Estimated by a model fitted to DFT

| Crystal | Theory | Remark | Work of separation [J/m²] |
|---|---|---|---|
| I-43d Cu15Si4(110) on F-43m ErAuSn(110) | ML-predicted r2SCAN+rVV10 | this method failed a lab check: work of separation | 2.59 |
| vacancy-ordered double perovskite Cs2ZrCl6 (111) with a hexagonal Sc2O2S (0001) overlayer | ML-predicted r2SCAN+rVV10 | - | 0.34 |
| hexagonal VP (10-10) with a hexagonal Mg (10-11) overlayer | ML-predicted r2SCAN+rVV10 | - | 1.96 |
| cubic LaPt2 (110) with a hexagonal NbSi2 (10-10) overlayer | ML-predicted r2SCAN+rVV10 | - | 3.4 |
| hexagonal WC (10-10) with a monoclinic Ni3Sn4 (001) overlayer | ML-predicted r2SCAN+rVV10 | - | 2.96 |
| Pm-3m YbHg(110) on P4/mmm K2PdCl4(001) | ML-predicted r2SCAN+rVV10 | this method failed a lab check: work of separation | 1.68 |
| trigonal SrGeTeO6 (11-22) with a cubic MgPd (111) overlayer | ML-predicted r2SCAN+rVV10 | this method failed a lab check: work of separation | 2.25 |
| cubic V3Si (100) with a fcc Pt (111) overlayer | ML-predicted r2SCAN+rVV10 | - | 5.36 |
| orthorhombic LiC (011) with a trigonal CaMg2Bi2 (0001) overlayer | ML-predicted r2SCAN+rVV10 | - | 0.8 |
| β-Mo2N (001) with a face-centered cubic Ag (100) overlayer | ML-predicted r2SCAN+rVV10 | - | 2.23 |
| trigonal CaCd2Sb2 (10-11) with an α-MoB (001) overlayer | ML-predicted r2SCAN+rVV10 | this method failed a lab check: work of separation | 1.31 |
| orthorhombic TlI (001) with a perovskite KTaO3 (110) overlayer | ML-predicted r2SCAN+rVV10 | - | 0.52 |